Approximate values from a learned model for possibly hypothetical materials (not first-principles results):

We ran ML-HSE on magnesium on the holmium site in HoCuS2 [Pnma] (remark: further charges may be stable; 4f levels left out) and found that its acceptor level (1-/0) above Ev is 0.1 eV. When a hydrogen interstitial in NiCu2O2 [I4_1/amd] is calculated with ML-r2SCAN with HSE06 band edges (remark: further charges may be stable), the acceptor level (1-/0) above Ev is 1.7 eV. We ran ML-r2SCAN with HSE06 band edges on an oxygen self-interstitial in Ca2MgSi2O7 [P-42_1m] (remark: further charges may be stable) and found that its acceptor level (1-/0) above Ev is 2.9 eV. We ran ML-r2SCAN with HSE06 band edges on Sn vacancy in RhSnS [P21/c] (remark: further charges may be stable) and found that its acceptor level (1-/0) above Ev is 0.2 eV.